Predictions of a model fitted to DFT for possibly hypothetical materials (not calculations):

We ran ML-r2SCAN with HSE06's shift on amorphous Al2O3-doped TiO2 (12.4 mol% Al2O3) (remark: a learned potential made the glass; this method failed a lab check) and found that its predicted Tauc gap is 4.06 eV.